Values estimated by a neural network (not first-principles results):

| Crystal | Symmetry | Case | Method | Surface energy γ [J/m2] |
|---|---|---|---|---|
| NiRh$_{3}$ | Pm-3m | (110) slab | ML-r2SCAN | 2.41 |